Estimates, from a fitted model

# ML-estimated band gap energy [electron-volts]; ML-estimated highest optical phonon frequency [cm⁻¹]; ML-estimated volume per atom V₀ [Å³ per atom]; ML-estimated Debye temperature [K]; ML-estimated melting point [kelvin]
potassium tantalum copper sulfide K2TaCuS4 | 2.93 450 26.5 190 1089
Cd0.25Zn0.75Te | 2.00 190 29.3 200 1356
titanium gallium nitride Ti0.06Ga0.94N | 3.31 720 11.58 620 2165
Ca0.9Ba0.1Cd2As2 | 0.87 190 24.4 260 1349
InHg4As1.21Br4.79 | 2.24 250 30.3 120 593
lead bromide PbBr4 | 2.12 230 36.1 100 394
S7 Si2 Tb2 (P4_12_12) | 2.95 580 22.1 300 1409
Rb3 Sb1 Ta2 Te11 | 0.82 230 35.6 130 912
manganese copper cobalt oxide MnCu0.94Co0.06O2 (R-3m) | 1.85 640 11.31 390 1550
Ge2 Mn1 N4 Sr1 | 2.26 830 13.54 450 1566
BiBr0.2Cl0.8O | 3.08 510 19.05 190 928
calcium indium copper sulfide Ca2InCuS4 | 2.32 350 22.2 290 1394
yttrium holmium sulfide Y0.25Ho1.75S3 | 2.40 340 22.6 290 1843
GeBi2MoO8 | 2.93 960 13.72 300 1173
EuCdCu2Se4 | 1.32 210 23.2 200 1169
barium calcium nitride Ba2.85Ca0.15N2 | 1.04 490 26.7 180 1160
Ga0.7Al0.3AgO2 | 2.60 710 11.91 400 1626
RbZn2B0.95Ti0.05Cl2O3 | 6.13 1200 21.5 230 1054
Ba0.4Zr1.6RhOF6 (Cc) | 2.39 770 13.84 310 1278
CdHg0.25Zn0.75GeS4 | 2.81 410 22.7 250 1182
titanium zirconium oxide Ti0.75Zr0.25O2 | 3.40 810 10.72 620 2053
Sr10Ge16(Fe2O17)3 | 3.02 890 13.56 400 1498
Ge1 Hg2 P4 Si1 | 1.46 480 21.3 300 1025
Pd0.12IBi6Cu2.88S10 | 0.71 310 24.1 200 1016